A machine-learned model estimated all of the following values to approximate the stated functional; they are not calculations or measurements. Some random noise has been added.

For a system consisting of the 1NN complex of the La-on-Ge substitution with an extra Al atom between lattice sites in Ge, the ML-predicted HSE06 binding energy (separated minus paired, all defects neutral) is about 2.1 eV.
Checked the ML-predicted HSE06 pair binding energy (neutral charge states, negative if unbound) for the first-neighbour pair formed by a single Ni adatom and a single Te atom replacing Se in monolayer WSe2 and got 0.8 eV.
In the ML-predicted r2SCAN description of a layer of Nb(110) on a substrate of CrB-type NbB(111) with S at 0.62 monolayer coverage sandwiched between them (remark: not checked against measurements), the separation energy per unit area (after relaxation, impurity kept on the side that minimizes the energy) is 1.43 J/m².
Estimated binding energy (separated minus paired, all defects neutral) for an extra Li atom between lattice sites and an interstitial vanadium atom on neighbouring sites in zinc-blende AlAs (ML-predicted HSE06): 1.0 eV.
For the Si-on-As substitution as a nearest neighbour of a single Sc interstitial in zinc-blende AlAs, ML-predicted HSE06 gives the binding energy (neutral pair relative to its separate neutral parts, positive if bound) as 2.6 eV.
Based on ML-predicted HSE06, the binding energy (cost of moving the two defects far apart, all species neutral) for the Ti-on-Al substitution paired with one Ta atom in an interstitial position at nearest-neighbour distance in Al2O3 (C2/m) is estimated at 1.6 eV.
Property: sequential binding energy (energy with which the preformed neutral cluster holds one further neutral interstitial); system: a single Co interstitial attached to a vacant site bordered by one Mg in substitutional positions in Ge; ML-predicted HSE06 value: 2.2 eV.
The segregation energy (minimum dopant energy over interface sites minus its energy within the semiconductor) for substitutional Zn on the Si site located at the SiGe(110)/TaC (rock salt) boundary (remark: an idealized interface), according to ML-predicted r2SCAN, is -0.6 eV.
What does ML-predicted HSE06 give for the binding energy (energy released when two neutral defects form a neutral pair) of Si occupying one S site with an extra F atom on the monolayer as its nearest neighbour in monolayer WS2? 4.1 eV.
Here the best-site segregation energy (interface minus semiconductor interior) for Ru at an interstitial site sitting between the Sb film and the Si(110) surface (remark: an idealized interface) is given by ML-predicted r2SCAN as -0.35 eV.
In this work, the complex binding energy (sum of the two neutral formation energies minus that of the neutral pair) for the nearest-neighbour configuration of a substitutional Mg atom and O on the Si sublattice in Si at the ML-predicted HSE06 level is about 2.7 eV.
Note on a vacancy with one B and two P on neighbouring lattice sites in silicon: full dissociation energy (cost of separating the cluster into a vacancy and individual dopants, all neutral) with ML-predicted HSE06 is 4.1 eV.
Next is La2O3 (P-3m1) with H on the O sublattice sitting right next to an extra Zr atom between lattice sites (remark: all defects neutral), where ML-predicted HSE06 puts the pairwise binding energy at 1.87 eV.
